Estimates, from a fitted model

For each compound: ML-estimated band gap [electron volts]; ML-estimated volume per atom [Å³ per atom]; ML-estimated energy of formation [eV/atom]; ML-estimated ion-clamped dielectric constant
ZnH$_{5}$B$_{2}$F = 5.86 9.83 -0.48 2.76
Na$_{0.95}$K$_{0.05}$InS$_{2}$ = 2.74 21.0 -1.1 5.4
CsFeTe$_{2}$ = 0.64 36.7 -0.63 7.0
Sc5AgTe8 = 0.52 29.1 -1.2 10.1
GdAl(SbO$_{4}$)$_{2}$ = 3.86 11.90 -2.5 3.79
MgP$_{2}$ = 2.12 22.4 -0.53 6.7
KRb₂BiCl₆ = 3.28 32.9 -1.7 2.96
KLa(SiO3)2 = 6.75 14.56 -3.3 2.78
GeSe$_{0.9}$S$_{0.1}$ = 1.21 22.8 -0.28 13.4
Li$_{0.15}$Au$_{1.85}$S = 1.83 21.0 -0.10 7.6
Cs2.25Rb0.75Sb2Br9 = 2.51 38.1 -1.3 4.24
In$_{8}$S$_{7}$Te$_{8}$ = 1.27 28.0 -0.46 10.0
Sr3Li6Yb2Ge3S15 = 2.62 20.8 -1.6 4.75
ZnGaInSe4 (I-4) = 2.19 25.3 -0.76 6.6
InAs$_{0.94}$Sb$_{0.06}$ = 0.35 28.2 -0.28 12.5
K2MnO3 = 1.58 15.42 -1.9 3.56
Si$_{0.45}$Sn$_{0.55}$ = 0.71 27.2 0.06 16.1
CuGe5O8 (Fd-3m) = 2.31 12.17 -1.6 4.41
Rb$_{2}$Mg$_{3}$S$_{4}$ = 4.33 25.4 -1.6 3.65
Cu3NbS3.87Se0.13 (P-43m) = 2.53 20.3 -0.71 5.6
Gd$_{2}$Rh$_{2}$C$_{6}$S$_{2}$O$_{7}$ = 2.94 17.16 -1.4 4.29
Ga0.2Al0.8I3 = 3.40 41.9 -0.79 3.93
Ce$_{2}$CaPbO$_{6}$ = 2.91 15.05 -3.1 4.99
DyErSe$_{3}$ = 1.61 25.2 -2.1 7.4
La$_{0.82}$Y$_{0.18}$H$_{3}$ = 2.07 11.00 -0.61 8.2
LiAg$_{3}$TiSe$_{4}$ = 1.71 24.1 -0.69 5.9
Na$_{2}$SiP$_{4}$O$_{9}$ (P2$_{1}$, monoclinic) = 6.02 13.75 -2.3 2.59
Li$_{3}$As$_{0.6}$P$_{0.4}$ (Fm-3m, cubic) = 1.89 15.22 -0.8 6.4
Bi3Fe4O12Pr = 2.02 12.63 -1.8 6.3
Bi$_{1.3}$In$_{0.7}$Se$_{3}$ = 0.74 27.5 -0.42 15.6
Cd0.99In0.01S = 2.46 25.0 -0.77 5.2
BaY2Ti3O10 = 3.32 12.42 -3.6 4.94